monolayer PtSe2 contacted by NbC(100) / ML-r2SCAN+rVV10 with HSE06 band edges (remark: this method failed a lab check) / electron injection barrier: 0.55 eV